Task: estimate the ML-r2SCAN+U result for CdNiP2O7 (space group P-1, No. 2).
Answer: m*_DOS (electrons) 8.0 m₀

Task: estimate the ML-r²SCAN result for the indium gallium fluoride In2GaF9 (space group C2, No. 5).
Answer: m*_DOS (electrons) 0.50 m₀

Q: What does ML-r²SCAN give for Sr2Cu2ScAlO7 (space group Ima2, No. 46)?
A: The m*_DOS (electrons) is 3.5 m₀.

Q: What does ML-r²SCAN give for the thallium calcium tin oxide Tl2CaSnO6 (space group P4_2/m, No. 84)?
A: The m*_DOS (electrons) is 0.232 m₀.

Q: What does ML-r2SCAN+U give for the sodium iron gallium oxide Na3Fe2GaO6 (space group C2/m, No. 12)?
A: The m*_DOS (electrons) is 9.3 m₀.

Q: What does ML-r²SCAN give for W2O5Br2 (space group C2/m, No. 12)?
A: The m*_DOS (electrons) is 1.58 m₀.

Task: estimate the ML-r²SCAN result for Ca5V3O12F (space group P63/m).
Answer: m*_DOS (electrons) 17.4 m₀

Q: What does ML-r2SCAN+rVV10 give for Sn2RbK2RhSb2 (space group Cm, No. 8)?
A: The m*_DOS (electrons) is 1.15 m₀.

Q: What does ML-r²SCAN give for Mg3Ti2Si6Pd3O25 (space group Fm-3m, No. 225)?
A: The m*_DOS (electrons) is 5.4 m₀.

Task: estimate the ML-r2SCAN+rVV10 result for Cs3KZr2Br10Cl2 (space group P1, No. 1).
Answer: m*_DOS (electrons) 6.0 m₀

Q: What does ML-r2SCAN+rVV10 give for InBr2F (space group P4/mmm, No. 123)?
A: The m*_DOS (electrons) is 0.35 m₀.

Task: estimate the ML-r2SCAN+U+rVV10 result for the rubidium magnesium tin chloride Rb3Mg2SnCl9 (space group P-3m1, No. 164).
Answer: m*_DOS (electrons) 1.31 m₀